Estimated by a model fitted to DFT

surrogate HSE06 predicts that one B atom in place of a host Mo atom in the first coordination shell of W occupying one Mo site in 2H-MoS2 has a binding energy of the neutral pair of -0.03 eV.